Estimates from a network trained on simulations.

| Formula | Theory | Remark | n-type Schottky barrier height [eV] |
|---|---|---|---|
| TaMoN on a silicon(110) substrate | ML-r2SCAN with HSE06 band edges | this method failed a lab check | 0.49 |
| TiRu on a 4H-SiC(0001) substrate | ML-r2SCAN with HSE06 band edges | this method failed a lab check | 1.34 |
| Ti3Au on a c-BN(110) substrate | ML-r2SCAN with HSE06 band edges | this method failed a lab check | 3.16 |
| dimolybdenum nitride on a silicon(001) substrate, with segregated Bi | ML-r2SCAN with HSE06 band edges | this method failed a lab check | 0.50 |
| ZrRh3 on a diamond(001) substrate | ML-r2SCAN with HSE06 band edges | this method failed a lab check | 4.29 |
| Re2P on a germanium(110) substrate | ML-r2SCAN with HSE06 band edges | this method failed a lab check | 0.52 |
| YCu2 on c-BN(001) | ML-r2SCAN with HSE06 band edges | this method failed a lab check | 3.54 |
| RuSb on a silicon(111) substrate, with segregated Er | ML-r2SCAN with HSE06 band edges | this method failed a lab check; 4f levels left out | 0.34 |